In₂Se₃ [Cc, No. 9], Sn substitutional on In by ML-r²SCAN+rVV10 with HSE06 band edges (remark: further charges may be stable) => acceptor level (0/-) above E_v 1.33 eV